{"compound": "RaGeAs2O8", "space_group": "C2/m", "method": "ML-DFT-HSE06", "high-frequency dielectric constant": 3.0}
{"compound": "Mn3TlN2", "space_group": "P63/mmc", "method": "ML-DFT-r2SCAN", "predicted bandgap [eV]": 0.0}
{"compound": "Nb7Cu3O19", "space_group": "R-3c", "system": "(01-12) slab", "method": "ML-r2SCAN+U+rVV10", "surface formation energy [J/m²]": 1.2}
{"compound": "SnLa2SrO", "space_group": "P4/mmm", "system": "(102) slab", "method": "ML-RPBE", "E_ad of N using RPBE [eV]": -1.8}
{"compound": "Sc4Ti3O12", "space_group": "P-1", "method": "ML-r2SCAN+rVV10", "ΔE_f [eV atom⁻¹]": -3.7}
{"compound": "RuSe2", "space_group": "Pa-3", "method": "ML-DFT-HSE06", "predicted bandgap [eV]": 1.1}
{"compound": "Al2MoV5", "space_group": "P-4m2", "method": "ML-DFT-r2SCAN", "shear elastic modulus [GPa]": 61}
{"compound": "amorphous Zn0.9Ta0.1O0.7N0.3 on monolayer MoS2", "method": "ML-r2SCAN with hybrid band edges", "remark": "a learned potential made the glass; this method failed a lab check", "electron barrier height [eV]": 0.7}